# Machine-learning estimates for real and hypothetical materials (not calculations)

Formula  Symmetry  Case  Functional  Remark  Result
Ge1 K3  P1  K_i diffusion, path: the easiest  ML-r2SCAN on a learned potential's paths  -  migration energy ΔEm 0.11 eV
O3 Sc2  C2/m  chlorine on the oxygen site (Cl_O)  ML-r2SCAN with HSE06 band edges  further charges may be stable  transition level ε(+/0) measured from the VBM 4.84 eV
HfC/AlN(000-1)  -  -  ML-r2SCAN with HSE06 band edges  this method failed a lab check  barrier height ΦBn 1.25 eV
non-crystalline B21C46N15H18 (at.%, mass density 2.899 g cm⁻³)  -  -  ML-r2SCAN+rVV10  a learned potential made the glass  E-modulus 519 GPa
Li1 Ni1 O9 P3  R3  -  ML-r2SCAN+U  -  mh 13.9 mₑ
non-crystalline 48.6HfO2·38.4SiO2·13Bi2O3  -  -  ML-r2SCAN+rVV10  a learned potential made the glass  material density 6.83 g/cm^3
Ga(010) on top of HfO2(210) (polar orthorhombic hafnia structure)  -  -  ML-r2SCAN+rVV10 with HSE06 band edges  -  barrier height ΦBn 2.37 eV
Al1 Cr7 In8 O24(2 0 1) surface  P-1  -  ML-r2SCAN+U  -  ionization potential 5.47 eV
non-crystalline 71.7SnO2·19.6MgO·8.7In2O3  -  -  ML-r2SCAN+rVV10  a learned potential made the glass  E-modulus 126 GPa
C1 O5 Y2(0 0 1) surface  C2/c  -  ML-r2SCAN+rVV10  -  ionization potential 6.00 eV
C4 Ta1 Tb1 Ti2  C2/c  -  ML-PBEsol  -  shear modulus μ 167 GPa
Cr  Im-3m  dilute Ti solute  ML-r2SCAN  -  enthalpy of dissolution of the solute from its elemental form 0.39 eV
H2 Ir3 Pt1  R-3m  -  ML-r2SCAN  -  K0 302 GPa
Y2TaSi  P42/n  (100) surface  ML-r2SCAN  -  workfunction 3.10 eV
Ge1 O15 Sr3 Zr5  I4/mmm  -  ML-HSE06  -  predicted band-gap energy 4.98 eV
O10 Pb3 Pu1 V1  P-31m  -  ML-r2SCAN  -  shear modulus μ 40.9 GPa